Learned estimates of DFT results (not calculations).

With ML-HSE06 with spin–orbit coupling, we obtain for the junction between Ga0.5625In0.4375P and In0.125Al0.625Ga0.25P on a (001) GaAs substrate an estimated energy gap of the second layer of 1.92 eV.